Machine-learning estimates, not calculations

1. monoclinic NbSb₂(201̄) on top of bcc Nb(100): ML-estimated r2SCAN+rVV10 work of separation 2.87 J/m^2
2. cubic YPd₃(100) on top of cubic Li₂S(111): ML-estimated r2SCAN+rVV10 (remark: this method failed a lab check: work of separation) work of separation 0.97 J/m^2
3. Fm-3m PbSe(100) on Fm-3m KBr(100): ML-estimated r2SCAN+rVV10 work of separation 0.23 J/m^2
4. rock-salt HgPo(100) on top of hexagonal Co(101̄0): ML-estimated r2SCAN+rVV10 work of separation 2.03 J/m^2
5. β′-TaRu(101) on top of tetragonal Pd₄Se(110): ML-estimated r2SCAN+rVV10 work of separation 4.68 J/m^2
6. Fd-3m Mg2GeO4(110) on Pnma SrHfO3(001): ML-estimated r2SCAN+rVV10 work of separation 3.23 J/m^2
7. P41212 Ti5Si4(100) on Pnnm PtGe2(101): ML-estimated r2SCAN+rVV10 work of separation 2.97 J/m^2
8. tetragonal Ta₄N₅(100) on top of hexagonal Tc(101̄0): ML-estimated r2SCAN+rVV10 work of separation 3.52 J/m^2
9. C15 LuIr₂(111) on top of rock-salt TbTe(100): ML-estimated r2SCAN+rVV10 work of separation 2.28 J/m^2
10. I4/m Ti4O5(101) on P6/mmm ThNi2(10-10): ML-estimated r2SCAN+rVV10 work of separation 3.91 J/m^2
11. orthorhombic BaTiO₃(010) on top of hexagonal Si₃N₄(101̄0): ML-estimated r2SCAN+rVV10 work of separation 1.72 J/m^2
12. hexagonal NiSb(101̄0) on top of rhombohedral TiNb₃O₆(101̄1): ML-estimated r2SCAN+rVV10 (remark: this method failed a lab check: work of separation) work of separation 0.64 J/m^2
13. chalcopyrite CuAlTe₂(110) on top of rhombohedral RbNdS₂(0001): ML-estimated r2SCAN+rVV10 work of separation 0.25 J/m^2
14. CuAu(101)/NiSi(210) stack: ML-estimated r2SCAN+rVV10 (remark: this method has passed no lab check, and failed one on pairs that react) work of separation 2.61 J/m^2
15. Fm-3m Pb(111) on Pnma BaCO3(001): ML-estimated r2SCAN+rVV10 (remark: this method failed a lab check: work of separation) work of separation 0.32 J/m^2
16. cubic CoSi(111) on top of cubic YH₂(111): ML-estimated r2SCAN+rVV10 work of separation 3.33 J/m^2
17. hexagonal Ti₂GaC(0001) on top of tetragonal HgCdTe₂(100) [zincblende (110)]: ML-estimated r2SCAN+rVV10 (remark: this method failed a lab check: work of separation) work of separation 2.67 J/m^2
18. orthorhombic Mo₂C(101) on top of hexagonal Ru(101̄0): ML-estimated r2SCAN+rVV10 work of separation 4.82 J/m^2
19. P42/mnm MoO2(001) on Im-3m Nb(100): ML-estimated r2SCAN+rVV10 work of separation 3.3 J/m^2
20. Cmcm ScSi(010) on Pmmn Cu3Al(001): ML-estimated r2SCAN+rVV10 work of separation 2.87 J/m^2
21. rhombohedral YI₃(0001) on top of rhombohedral YOF(011̄2): ML-estimated r2SCAN+rVV10 work of separation 0.25 J/m^2
22. Fm-3m YH2(111) on Pnnm RuAs2(001): ML-estimated r2SCAN+rVV10 (remark: this method failed a lab check: work of separation) work of separation 2.27 J/m^2
23. cubic VH₂(111) on top of cubic Si(111): ML-estimated r2SCAN+rVV10 (remark: this method failed a lab check: work of separation) work of separation 1.88 J/m^2
24. Heusler Co₂FeGa(100) on top of trigonal La₂O₃(0001): ML-estimated r2SCAN+rVV10 (remark: this method failed a lab check: work of separation) work of separation 1.47 J/m^2